Calculated results with some random noise added

When Ga in place of one Si atom beside Al replacing a Si atom in alpha-quartz SiO2 (P3221) is calculated with approximate HSE06 (remark: the host may rearrange around Al_Si–Ga_Si(+1)), the ε(+1/0) − E_V is 0.25 eV. When an extra H atom between lattice sites adjacent to Ti substituting for Ga in monoclinic Ga2O3 is calculated with approximate HSE06 (remark: at or just beyond a band edge in HSE06), the thermodynamic charge transition level (+1/-1) from the valence band is 4.55 eV. When N on O's site next to Si on Sc's site in bixbyite Sc2O3 is calculated with approximate HSE06, the transition level for +1/0 relative to the VBM is 1.99 eV. We ran approximate HSE06 on the Y_Hf-Y_Zr complex in Hf0.5Zr0.5O2 in hafnia's polar orthorhombic form, with Hf and Zr in alternate (001) planes (remark: the host may rearrange around Y_Hf–Y_Zr(+2); the host may rearrange around Y_Hf–Y_Zr(+1)) and found that its transition level above valence band (+2/+1) is 0.67 eV. We ran approximate HSE06 on hafnium substituting for silicon next to a vacant silicon site in β-Si3N4 (remark: Hf_Si–v_Si(0) can rearrange into a lower defect; the host may rearrange around Hf_Si–v_Si(0); the host may rearrange around Hf_Si–v_Si(-1); Hf_Si–v_Si can rearrange into a lower defect) and found that its (0/-1) level measured from the valence band maximum is 1.4 eV. We ran approximate HSE06 on N on the P sublattice next to the Te_P substitutional defect in zinc-blende GaP (remark: the host may rearrange around N_P–Te_P(-1)) and found that its transition level above valence band (+1/-1) is 1.41 eV. When a N atom occupying an O site in cuprite (Cu2O) is calculated with approximate HSE06, the ε(+1/0) referenced to the valence band edge is -0.51 eV. We ran approximate HSE06 on O on As's site next to Si on Ga's site in zinc-blende GaAs (remark: O_As–Si_Ga(-2) has rearranged away from the named sites) and found that its thermodynamic charge transition level (0/-2) from the valence band is 1.37 eV. We ran approximate HSE06 on an extra F atom between lattice sites and the P_N substitutional defect side by side in wurtzite GaN (P63mc) and found that its E(+3/+1) − E_VBM is 1.18 eV. We ran approximate HSE06 on the As_Si-As_Si complex in zinc-blende SiGe (F-43m) (an ordered alloy) (remark: As_Si–As_Si(+2) can rearrange into a lower defect; As_Si–As_Si can rearrange into a lower defect) and found that its energy of the +2/+1 transition above the valence band top is 0.86 eV. We ran approximate HSE06 on the nearest-neighbour pair of C at a site normally held by N and a single S atom replacing N in cubic BN and found that its location of ε(+1/0) above the valence band edge is 0.56 eV. We ran approximate HSE06 on the nearest-neighbour configuration of one Si atom in place of a host Y atom and a single Y vacancy in cubic Y2O3 (Ia-3) (remark: Si_Y–v_Y(+2) can rearrange into a lower defect; the host may rearrange around Si_Y–v_Y(+2); a lower state of Si_Y–v_Y(+2) may be missing; the host may rearrange around Si_Y–v_Y(+1)) and found that its energy of the +2/+1 transition above the valence band top is 0.77 eV. When C on the O sublattice directly beside a vacant O site in α-Al2O3 is calculated with approximate HSE06, the energy of the +1/0 transition above the valence band top is 3.54 eV. When an extra, interstitial C atom next to a C_i interstitial in cubic diamond (C) is calculated with approximate HSE06, the 0/-1 charge-state transition energy above the VBM is 4.93 eV. When an extra, interstitial F atom in fluorite CaF2 is calculated with approximate HSE06, the ε(0/-1) − E_V is 1.77 eV. We ran approximate HSE06 on niobium on the zirconium site next to an extra, interstitial fluorine atom in monoclinic ZrO2 (remark: Nb_Zr–F_i can rearrange into a lower defect) and found that its transition level above valence band (0/-1) is 3.65 eV.